Machine-learning estimates, not calculations

tetragonal YB₄(110) deposited on cubic NbIr₃(100) by ML-estimated r2SCAN+rVV10 → work of separation per unit area 4.4 J/m^2
cubic TiRe(111) deposited on tetragonal Nb₅Te₄(110) by ML-estimated r2SCAN+rVV10 → work of separation per unit area 2.6 J/m^2
cubic Cr(111) deposited on cubic C(111) by ML-estimated r2SCAN+rVV10 (remark: this method failed a lab check: work of separation) → work of separation per unit area 5 J/m^2
P6/mmm BaAg5(0001) on P63/mmc AuSn(0001) by ML-estimated r2SCAN+rVV10 → work of separation per unit area 2 J/m^2
cubic PdAs₂(111) deposited on hexagonal MnTe(0001) by ML-estimated r2SCAN+rVV10 (remark: this method failed a lab check: work of separation) → work of separation per unit area 1.3 J/m^2
P4/mbm Mo3B2(100) on Pm-3m HoMg(110) by ML-estimated r2SCAN+rVV10 → work of separation per unit area 3.6 J/m^2
Pm-3m TiRu(110) on F-43m YPtSb(100) by ML-estimated r2SCAN+rVV10 (remark: this method failed a lab check: work of separation) → work of separation per unit area 2.4 J/m^2
cubic LaSe(100) deposited on cubic Ir(111) by ML-estimated r2SCAN+rVV10 → work of separation per unit area 2.8 J/m^2